The room-temperature ML-estimated highest optical phonon frequency of LaInSe3 is 232 cm⁻¹.
The ML-estimated thermal conductivity κ characteristic of LiSm0.6Sb0.4S2 is 0.9 W/(m K).
The room-temperature ML-estimated shear modulus for PrTiCu is approximately 19 GPa.
RuPt3's ML-estimated enthalpy of formation is -0.03 eV/at..
RT ML-estimated band gap of CuTi2S2(PS4)2 [P21/c]: 0.70 eV
The ML-estimated energy gap of Ba3Ta2ZnS9, for what it's worth, is 1.65 eV.
Meanwhile, the ML-estimated compression modulus of Al0.6Fe0.4Cl2H is 7.6 GPa.
At ambient conditions the ML-estimated energy gap of CClP0.8N0.2 is 2.41 eV.
tetragonal SmAgP2 [P4/nmm] -> ML-estimated Debye temperature: 280 K
Using LiMgPS4? Its ML-estimated band gap is 3.40 electron volts.
Al4CdSb4S / ML-estimated work function / 4.02 eV
Mn3Sb2O8 -> ML-estimated band gap: 2.38 electron-volts